A fitted model's guesses for real and hypothetical materials (not simulated directly).

At the ML-r2SCAN level, Tl4SiS4 (Cc) shows an ε(0) of 26.0.

According to ML-r2SCAN, AlBO3 (P-62c) has an ε(0) of 7.4.

At the ML-r²SCAN and HSE06 level, tetragonal Ga2OF4 (I4_1/a) shows an ε(0) of 7.6.

According to ML-HSE06, double perovskite Ba2ScSbO6 has an ε(0) of 20.3.

According to ML-r²SCAN and r²SCAN+rVV10, Ba3PrInS6 (R-3c) has an ε(0) of 14.9.

At the ML-r²SCAN+U and HSE06 level, trigonal KNaWF6 (P-31c) shows an ε(0) of 5.17.

At the ML-r2SCAN level, CaCoZr2O6 (R-3) shows an ε(0) of 18.3.

At the ML-r2SCAN level, rhombohedral CdPbF6 (R-3) shows an ε(0) of 6.47.

According to ML-r2SCAN, cubic KLi3Pa4O12 (Im-3) has an ε(0) of 23.2.

At the ML-r2SCAN level, trigonal LaOsSbO6 (P312) shows an ε(0) of 16.5.

At the ML-r²SCAN+U, with HSE06's ε∞ level, cubic zinc ferrite (ZnFe2O4) (Fd-3m) shows an ε(0) of 16.0.

According to ML-r²SCAN and r²SCAN+rVV10, hexagonal Sr4CuAsS3 (P6_3/mmc) has an ε(0) of 12.8.

According to ML-r²SCAN+U and HSE06, CuVO2 (Pc) has an ε(0) of 16.6.

According to ML-r²SCAN+U and HSE06, orthorhombic Al2OF3 (Amm2) has an ε(0) of 6.7.

At the ML-r2SCAN level, rhombohedral bismuth scandate (BiScO3) (R3c) shows an ε(0) of 35.1.

According to ML-r2SCAN, triclinic PuIn4IrO12 (P-1) has an ε(0) of 23.3.